Estimates for ideal, clean interfaces

hexagonal Nd(0001)/α-Li2O(111) by ML-r2SCAN+rVV10 (remark: this method failed a lab check: work of separation) => work of separation 0.54 J/m²
Pnma IrSi(101) on I-4 BPO4(100) by ML-r2SCAN+rVV10 (remark: this method failed a lab check: work of separation) => work of separation 0.46 J/m²
orthorhombic SiS2(100)/cubic Na2Se(111) by ML-r2SCAN+rVV10 => work of separation 0.15 J/m²
I41md NbP(001) on Ia-3 In2O3(100) by ML-r2SCAN+rVV10 (remark: this method failed a lab check: work of separation) => work of separation 3.12 J/m²
rhombohedral RbLaO2(10-14)/orthorhombic La3TaO7(001) by ML-r2SCAN+rVV10 => work of separation 1.31 J/m²
Ce(111) in contact with SnO2(110) by ML-r2SCAN+rVV10 (remark: this method failed a lab check: a work of adhesion's change between two substrates) => work of separation 3.18 J/m²
Fd-3m LiGa(110) on Cmcm KCuO2(110) by ML-r2SCAN+rVV10 (remark: this method failed a lab check: work of separation) => work of separation 1.49 J/m²
hexagonal ScB2(0001)/tetragonal Fe2B(101) by ML-r2SCAN+rVV10 => work of separation 4.87 J/m²
cubic LaS(100)/cubic GeTe(110) by ML-r2SCAN+rVV10 (remark: this method failed a lab check: work of separation) => work of separation 1.11 J/m²
face-centered cubic Pb(100)/cubic ScS(100) by ML-r2SCAN+rVV10 => work of separation 0.68 J/m²
P2/c LuTaO4(010) on P3121 Te(10-10) by ML-r2SCAN+rVV10 => work of separation 0.24 J/m²
cubic perovskite KTaO3(110)/monoclinic LaTaO4(100) by ML-r2SCAN+rVV10 => work of separation 1.27 J/m²
monoclinic Co2Al9(001)/fcc Cu(110) by ML-r2SCAN+rVV10 => work of separation 3.19 J/m²
Au(001) on TiAl-ended Ti3AlC(111) (antiperovskite structure) by ML-r2SCAN+rVV10 (remark: this method has passed no lab check, and failed one on pairs that react) => work of separation 3.92 J/m²
Fd-3m HfMo2(111) on Fm-3m Cu(100) by ML-r2SCAN+rVV10 => work of separation 4.02 J/m²
cubic ZnS(110)/pyrochlore Gd2Sn2O7(110) by ML-r2SCAN+rVV10 => work of separation 0.77 J/m²
orthorhombic PtGe2(101)/tetragonal CoGa3(001) by ML-r2SCAN+rVV10 => work of separation 2.64 J/m²
In(101) in contact with β-silicon nitride-type Si3N4(0001) by ML-r2SCAN+rVV10 (remark: this method failed its lab check) => work of separation 0.93 J/m²
hexagonal TiB2(10-12)/monoclinic Ga2O3(100) by ML-r2SCAN+rVV10 (remark: this method failed a lab check: work of separation) => work of separation 1.79 J/m²
P63/mmc Ta2GaC(0001) on Fm-3m AcH2(111) by ML-r2SCAN+rVV10 => work of separation 2.33 J/m²
cubic NaCl(100)/orthorhombic AgCuS(010) by ML-r2SCAN+rVV10 => work of separation 0.25 J/m²
cubic Ir(110)/trigonal Sm2O2Se(01-11) by ML-r2SCAN+rVV10 (remark: this method failed a lab check: work of separation) => work of separation 1.98 J/m²
body-centered cubic Li(110)/monoclinic ScTaO4(010) by ML-r2SCAN+rVV10 (remark: this method failed a lab check: work of separation) => work of separation 1.24 J/m²
L12-ordered CuAu3(100)/tetragonal Ti5Te4(110) by ML-r2SCAN+rVV10 => work of separation 1.4 J/m²